A fitted model's guesses for real and hypothetical materials

LaZr2Pd (Cmcm) by ML-r2SCAN, from the Fermi surface -> mean plasma frequency 3.03 eV
Cr₂Ce₅S₁₂ (P4/nmm) by ML-DFT-r2SCAN -> shear modulus 39.4 GPa
Sc3PtGa5 (P-62m) by ML-DFT-r2SCAN -> shear modulus 74 GPa
CuAl₇TeSe₁₀ (P2₁) by ML-r2SCAN+rVV10 -> mean electron effective mass 0.30 m_e
CdSe(101̄0) covered by AuCu₃ by ML-DFT-r2SCAN -> interface energy 0.87 J/m²
Rh₂Ga₅Zn₅Pa₄Sr (P2/m) by ML-DFT-r2SCAN -> plasma frequency 2.29 eV
Ce₇TiO₁₆ (Fm3̄m), (1 1 0) surface by ML-DFT-r2SCAN -> surface energy 1.02 J/m2
In₀.₁₈₇₅Ga₀.₈₁₂₅As₀.₅₆₂₅P₀.₄₃₇₅/AlGaAs (Al content 81.25%), pseudomorphic on Al₀.₅Ga₀.₅As(001) by ML-HSE06 + spin-orbit coupling (remark: this method failed a lab check) -> electron barrier from the first layer into the second 0.16 eV
melt-quenched amorphous AgGeTe (atomic ratio Ag:Ge:Te = 12:41:47) by ML-r2SCAN+rVV10 (remark: a learned potential made the glass) -> Young's modulus 33.5 GPa
melt-quenched amorphous Si–Ca–O–N (26.1 at.% Si, 18.1 at.% Ca, 26.8 at.% O and 29 at.% N) by ML-r2SCAN+rVV10 (remark: a learned potential made the glass) -> density 2.91 g/cm³
SnHfKF₇ (Pnma) by ML-PBE0 -> electronic permittivity 2.45
Cu₅CdSi₈O₂₄H₄ (P1) by ML-r2SCAN+U -> formation energy -2.17 eV/atom